Rough figures, taken from calculations and perturbed at random.

In this work, the Q_d for diffusion of platinum-site rhenium via platinum vacancies in fcc Pt (Fm3̄m, cubic) at the approximate r2SCAN level is about 3.6 eV.
This section concerns diffusion of ruthenium-site platinum via ruthenium vacancies in hcp Ru (P6₃/mmc, hexagonal), whose Q_d in approximate r2SCAN is 5.06 eV.
Within approximate r2SCAN, the Q_d for diffusion of silver-site tungsten via silver vacancies in fcc Ag (Fm3̄m, cubic) (remark: The lowest form has the vacancy as far from the guest as the definition allows, so they may repel, and be kept together only by the definition) comes to about 2.10 eV.
With the approximate r2SCAN functional, the Q_d for diffusion of aluminum-site niobium via aluminum vacancies in fcc Al (Fm3̄m, cubic) works out to 2.7 eV.
Property: Q_d; system: diffusion of ruthenium-site rhenium via ruthenium vacancies in hcp Ru (P6₃/mmc, hexagonal); approximate r2SCAN value: about 5.0 eV.
For the Q_d of diffusion of molybdenum-site ruthenium via molybdenum vacancies in bcc Mo (Im3̄m, cubic), approximate r2SCAN yields about 4.3 eV.
Going by approximate r2SCAN, the Q_d for diffusion of platinum-site copper via platinum vacancies in fcc Pt (Fm3̄m, cubic) should be 1.55 eV.
Next is Cr migration by the vacancy mechanism in Mo (Im-3m, bcc, on Mo's site, paired with a vacancy of Mo), where approximate r2SCAN puts the Q_d at 4.32 eV.
According to approximate r2SCAN, the Q_d for diffusion of niobium-site rhenium via niobium vacancies in bcc Nb (Im3̄m, cubic) equals about 4.74 eV.
Turning to diffusion of platinum-site zirconium via platinum vacancies in fcc Pt (Fm3̄m, cubic), the approximate r2SCAN Q_d amounts to 2.16 eV.
With exchange and correlation described by approximate r2SCAN, the Q_d for Mo migration by the vacancy mechanism in Ru (P63/mmc, hcp, on Ru's site, paired with a vacancy of Ru) is about 5.39 eV.
We report the approximate r2SCAN Q_d for diffusion of platinum-site indium via platinum vacancies in fcc Pt (Fm3̄m, cubic) as 1.94 eV.
Modelling Cu migration by the vacancy mechanism in Au (Fm-3m, fcc, on Au's site, paired with a vacancy of Au) with approximate r2SCAN, one finds that the Q_d is about 1.3 eV.
Question: For diffusion of platinum-site vanadium via platinum vacancies in fcc Pt (Fm3̄m, cubic) (remark: In r2SCAN the guest polarises the host, so that the supercell has 14 Bohr magnetons at the lowest form, and 4 at the saddle), what is the Q_d in approximate r2SCAN? Answer: about 2.23 eV.
Going by approximate r2SCAN, the Q_d for Re migration by the vacancy mechanism in Mo (Im-3m, bcc, on Mo's site, paired with a vacancy of Mo) should be 4.6 eV.
The approximate r2SCAN functional places the Q_d for diffusion of cobalt-site palladium via cobalt vacancies in hcp Co (P6₃/mmc, hexagonal) at about 2.58 eV.
